Compound & Space group & System & Method & Remark & Result \\
\hline
La$_{0.8}$Al$_{0.2}$O$_{1.5}$ on a SiGe substrate & - & - & ML-r²SCAN with hybrid band edges & a learned potential made the glass; this method failed a lab check & conduction band offset (CBO, the insulator relative to the semiconductor) 2.4 eV \\
LaTiTaN4 & P2/m & - & ML-r²SCAN & - & estimated bandgap 0.1 eV \\
DyVO4 & I41/amd & - & ML-r²SCANh & - & ε$_{s}$ 11 \\
a-Si$_{0.7}$Sc$_{0.22}$Al$_{0.08}$O$_{1.85}$ & - & - & ML-r²SCAN & a learned potential made the glass & estimated bandgap with tail states 4.4 eV \\
orthorhombic perovskite SrZrO$_{3}$ & Pnma & Sr/Zr site exchange, charge: 0 & ML-r²SCAN+U & - & antisite pair formation energy (nearby sites) 3.6 eV \\
Li$_{2}$Pb$_{2}$TeSe$_{2}$ & R$\bar{3}$m & - & ML-r²SCAN and r²SCAN+rVV10 & - & ε$_{s}$ 70 \\
GaAs/Al0.25Ga0.75As0.75Sb0.25 on GaAs(110) & - & - & ML-HSE06 + spin-orbit coupling & this method failed a lab check & valence-band offset (first layer minus the second layer) -0.3 eV \\
Li$_{3}$As(0001) (P6$_{3}$/mmc) with a Si$_{3}$N$_{4}$(0001) (P6$_{3}$/m) overlayer & - & - & ML-r²SCAN+rVV10 with HSE06 band edges & - & valence-band offset (film minus the substrate) -1.1 eV \\
GaCd$_{4}$O(BO$_{3}$)$_{3}$ & Cm & - & ML-r²SCAN & - & electron effective mass 0.4 m_e \\
Ag with Br in solid solution (750 K) & - & - & ML-r²SCAN & - & ΔG$_{seg}$ (bulk → GB) -0.5 eV \\
β-Ga$_{2}$O$_{3}$/β-(Al$_{x}$Ga$_{1-x}$)$_{2}$O$_{3}$ (x = 0.625) (substrate: β-Al$_{1.25}$Ga$_{0.75}$O$_{3}$(001)) & - & - & an ML model of a dielectric-dependent hybrid + spin-orbit coupling & this method failed a lab check & conduction-band offset (second layer minus the first layer) 1.2 eV \\
CaMgW6S8 & P1 & - & ML-r²SCAN+rVV10 & - & estimated bandgap 1.6 eV \\
CaSbAgTe$_{3}$ & P2 & - & ML-r²SCAN+rVV10 & - & electron effective mass 0.3 m_e \\
CoAl(110) in contact with Li$_{2}$O(110) & - & - & ML-r²SCAN+rVV10 with HSE06 band edges & - & Schottky barrier height for electrons 3.4 eV \\
Cu$_{2}$Ni$_{4}$C$_{2}$O$_{11}$ & P2$_{1}$2$_{1}$2 & - & ML-r²SCAN+U & - & valence-band hole effective mass 8 m_e \\
MnRhAs(100) surface & Pnma & - & ML-r²SCAN & - & surface energy per unit area 1.1 J m-2 \\